{"formula": "BaSrHf2O6(101) slab", "sg": "I-42m, No. 121", "xc": "ML-r2SCAN meta-GGA", "estimated surface bandgap Eg [eV]": 3.81}
{"formula": "SrZnSe2(10-1) slab", "sg": "C2, No. 5", "xc": "ML-r²SCAN+rVV10", "estimated surface bandgap Eg [eV]": 2.18}
{"formula": "cubic perovskite SrSiO3(100) slab", "xc": "ML-r2SCAN meta-GGA", "estimated surface bandgap Eg [eV]": 2.95}
{"formula": "SrB9Ge", "sg": "R-3m", "case": "(01-12) surface", "xc": "ML-r2SCAN meta-GGA", "estimated surface bandgap Eg [eV]": 0.76}